Surrogate-model predictions

At the ML-predicted r2SCAN+rVV10 level, a NbGa3(001)/InN(11-20) junction (remark: this method failed a lab check: work of separation) shows a work of separation of 2.02 J/m^2. At the ML-predicted r2SCAN+rVV10 level, an YCo5(0001)/Ge2As2Te5(0001) junction (remark: this method failed a lab check: work of separation) shows a work of separation of 1.76 J/m^2.